## amorphous Ge49Zn26In25 oxide
ML-r2SCAN+rVV10 results
remark: a learned potential made the glass
Young's modulus: 84 GPa

## In4GeS4 in Pa-3, Ir on Ge's site
an ML model of the study of a defect (r2SCAN, against HSE06's band edges, with one trapped carrier's self-interaction removed) results
remark: further charges may be stable
defect's formation energy in mid-gap, under the growth that favours it: 2.99 eV

## Li3VReSe3S3 in P321
ML-r2SCAN+rVV10 results
hole mass: 1.32 m_e

## In (101) on a Li3PO4 (110) substrate
ML-r2SCAN+rVV10 with HSE06 band edges results
electron barrier: 4.43 eV

## interface of BaSn0.5Ti0.5O3 with AgTaO3 on PbTiO3(001)
an ML model of a dielectric-dependent hybrid + SOC results
remark: this method failed a lab check
electron barrier from the first layer into the second: -0.99 eV

## O5 Sc1 Y1 Zr1 in P-1
ML-HSE06 results
predicted band gap: 5.59 eV

## half-Heusler DyNiSb (100)/cubic SrO (100) heterointerface, lattice match 2
ML-r2SCAN+rVV10 with HSE06 band edges results
remark: 4f levels left out
valence offset (film less substrate): 3.18 eV

## Bi5 V1 Zr10 in I422
ML-HSE06 with spin-orbit coupling results
predicted band gap: 0.00 eV

## 1L-Sb2Te3 supported on Ru (11-20)
ML-r2SCAN+rVV10 with HSE06 band edges results
remark: this method failed a lab check
electron barrier: -0.09 eV

## Bi3W on amorphous ZrO2 with 4.5 O/nm² between them
ML-r²SCAN results
remark: a learned potential made the glass
unrelaxed work of separation: 1.86 J/m²

## Cu8 Mn7 O16 Pd1 in P-1
ML-r2SCAN+U results
hole mass: 3.7 m_e

## a-SiO2-La2O3-TiO2 (molar ratio 76.3:15.6:8.1)
ML-r²SCAN results
remark: a learned potential made the glass
formation energy: -3.16 eV/atom

## bcc W (111) on an α-SeO2 (100) substrate
ML-r2SCAN+rVV10 results
remark: this method failed a lab check
work of separation: 4.10 J/m²

## Co1 F7 Sn1 in Pnna
ML-r2SCAN+U results
electron effective mass: 25.1 electron masses

## Cd2 S8 Sc3 Te6 Y3 in P-1
ML-r2SCAN+rVV10, without spin-orbit coupling, over all directions results
electron effective mass: 0.44 electron masses

## Ca1 Cu1 Mn3 O8 in C2/m
ML-r2SCAN+U results
electron effective mass: 3.1 electron masses